Calculated results with some random noise added

Formula & Case & Functional & Triple acceptor level (3-/2-) above Ev [eV] \\
\hline
monoclinic HfO2 & Nb incorporated on the Hf sublattice next to an O monovacancy & approximate HSE06 hybrid DFT & 5.01 \\